Every entry in this file is a machine-learned estimate of what the listed functional would return, not a calculated or measured result. Some random noise has been added.

Within the estimated HSE06 approximation, the binding energy E$_{b}$ (positive means attraction) for neutral pair from neutral constituents for gallium at the titanium position paired with a zinc interstitial in rutile TiO$_{2}$ (No. 136) takes the value about 3.0 eV.
For reference, the estimated HSE06 association energy for neutral defects (> 0 is attractive) for carbon at an interstitial site adjacent to a tellurium dopant on a fluorine site in cubic CaF₂ is 2.3 eV.
According to estimated HSE06, the pairing energy (positive if bound) for neutral defects for H at the O position neighboring a Ru interstitial defect in α-quartz germanium dioxide (P3₁21) equals 3.4 eV.
The estimated HSE06 binding energy of the complex (neutral pair from neutral constituents, isolated defects minus complex) for Ga-site vanadium adjacent to an In vacancy in CuAu-I ordered InGaAs2 (P-4m2, an ordered alloy) is 1.31 eV.
The entry for a nearest-neighbor Au_{i}–Ni_{Ga} pair in CuAu-I ordered GaInAs2 (ordered alloy phase) records the estimated HSE06 binding energy (positive if they attract) (between neutral defects) as 0.5 eV.
In the estimated HSE06 description of Li on In's site next to interstitial W in bixbyite In2O3 (Ia-3), the complex binding energy for neutral pair from neutral constituents (> 0 is attractive) is 7.37 eV.
The short answer is that the estimated HSE06 E_bind (energy cost of separating the pair) for neutral defects for an O vacancy complexed with Zr on the Sn site in α-stannous oxide (P4/nmm) is -0.3 eV.
System: an interstitial gold atom next to a strontium-on-germanium substitution in rutile germanium oxide (P4<sub>2</sub>/mnm, no. 136); functional: estimated HSE06; binding energy of the complex for neutral pair from neutral constituents (energy released on pairing): 2.70 eV.
Property: association energy (neutral pair from neutral constituents, > 0 is attractive); system: the gold–bromine complex (Au(i)–Br(O)) in indium gallium zinc oxide (P2/m, modeled as an ordered alloy); estimated HSE06 value: 0.7 eV.
We consider a pair made of Si replacing Hf and Ga replacing Hf in HfZrO4 (Pc, #7, alloy in an ordered configuration), for which the estimated HSE06 binding energy of the complex for neutral defects (positive = bound) is 0.9 eV.
Property: association energy (neutral pair from neutral constituents, energy released on pairing); system: $\mathrm{As_{O}}$–$\mathrm{H_{O}}$ in alpha-quartz silicon(IV) oxide; estimated HSE06 value: 0.72 eV.
